Surrogate-model predictions

| crystal | symmetry | case | theory | remark | result |
|---|---|---|---|---|---|
| β-Si3N4 | - | 1NN complex of a single Si vacancy with Hf occupying one Si site | ML-estimated HSE06 | shallow levels aren't counted | transition level above valence band (-1/-2) 1.83 eV |
| quartz-type GeO2 | - | first-neighbour pair formed by one N atom in an interstitial position and a single In atom replacing Ge | estimated HSE06 | - | fixed-charge binding energy (q = -2) -0.72 eV |
| HfSiO4 | I41/amd | Re atom occupying a Hf site next to a V_Si vacancy | ML-HSE06 | - | binding energy (positive if they attract) (between neutral defects) 3.73 eV |
| diamond cubic Si | Fd-3m | interstitial K next to interstitial vanadium (V, which isn't a vacancy) | ML-estimated HSE | - | association energy (neutral defects, energy released on pairing) 0.5 eV |
| hexagonal BN | - | single Ta atom replacing B directly beside one Mn atom in an interstitial position | ML-estimated HSE06 | - | charge-conserving binding energy for Ta_B(+1) + Mn_i(+1) → Ta_B–Mn_i(+2) 0.34 eV |
| zircon (ZrSiO4) | - | gallium replacing a zirconium atom next to a vacant silicon site | ML-estimated HSE06 | - | binding energy (attraction positive) for Ga_Zr(-1) + v_Si(0) → Ga_Zr–v_Si(-1) 0.55 eV |
| β-Ga2O3 | - | Li on Ga's site next to Y on Ga's site | surrogate HSE06 | shallow levels aren't counted | transition level above valence band (+1/0) 1 eV |
| wurtzite ZnO | - | Al_Zn-O_Zn pair | ML-HSE06 | shallow levels aren't counted | +2/+1 transition level relative to the CBM (downward) 1.77 eV |
| SnO | - | interstitial Ti atom in the +4 charge state, tetragonal | ML-HSE06 | - | activation energy for migration 1.12 eV |
| rutile SnO2 | - | substitutional C on the Sn sublattice paired with substitutional Mn on the Sn sublattice | estimated HSE06 | - | binding energy (positive if they attract) (C_Sn(0) + Mn_Sn(+1) → C_Sn–Mn_Sn(+1)) 0.75 eV |
| diamond | - | single Si atom replacing C in the first coordination shell of the Ni_i defect | ML-predicted HSE06 | - | binding energy (positive if they attract) (Si_C(0) + Ni_i(+1) → Si_C–Ni_i(+1)) 0.16 eV |
| bulk 2H-WSe2 | - | complex of O occupying one Se site and the Ti_W substitutional defect at nearest-neighbour separation | estimated HSE06 | - | complex binding energy, O_Se(0) + Ti_W(-2) → O_Se–Ti_W(-2) 0.32 eV |
| o-HfO2 | Pca21 | C on O's site next to In on Hf's site | ML-HSE06 | shallow levels aren't counted | -1/-3 charge-state transition energy above the VBM 3.37 eV |
| GaP | F-43m | migration of interstitial As, zinc-blende, charge +3 | estimated r2SCAN | - | migration enthalpy 1.46 eV |
| bixbyite Y2O3 | - | substitutional C on the O site in the first coordination shell of the B-on-Y substitution | ML-predicted HSE06 | shallow levels aren't counted | ε(0/-1) referenced to the valence band edge 3.71 eV |
| InGaAs2 | P-4m2 | Li_int in the +1 charge state, ordered zinc-blende | ML-estimated HSE06 | - | rate-limiting migration barrier 0.46 eV |
| tetragonal SrTiO3 | I4/mcm | nearest-neighbor pair of a nitrogen atom occupying an oxygen site and barium substituting for titanium | ML-predicted HSE06 | - | reaction energy gain for Ba_Ti(-1) + N_O(+4) → Ba_Ti–N_O(+3) 1.18 eV |
| zinc-blende GaSb | - | B(Ga) diffusing via V(Ga) carrying total charge -1 | ML-r2SCAN | - | long-range migration barrier 2.09 eV |
| alpha-Al2O3 | R-3c | Ge_Al-Na_i pair | surrogate HSE06 | - | pair binding energy (Ge_Al(-1) + Na_i(+1) → Ge_Al–Na_i(0)) 0.84 eV |
| Hf0.5Zr0.5O2 in hafnia's polar orthorhombic form, with Hf and Zr in alternate (001) planes | - | interstitial Cu directly beside the As_O substitutional defect | estimated HSE06 | shallow levels aren't counted | +1/0 level relative to the VBM 2.43 eV |
| AlN | P63mc | migration of interstitial P, wurtzite, charge +1 | estimated r2SCAN | - | migration barrier 1.27 eV |
| wurtzite GaN | - | nearest-neighbour pair of the Sn-on-Ga substitution and one Ti atom in place of a host Ga atom | estimated HSE06 | - | binding energy (positive if they attract) (Sn_Ga(+1) + Ti_Ga(+1) → Sn_Ga–Ti_Ga(+2)) -0.42 eV |
| rhombohedral LaAlO3 | - | interstitial Cr next to interstitial N | ML-HSE06 | - | complex binding energy for total charge +5 -0.45 eV |
| InGaZnO4 | P2/m | La on Zn's site next to N on O's site, an ordered alloy | estimated HSE06 | shallow levels aren't counted | transition level above valence band (+1/0) 1.45 eV |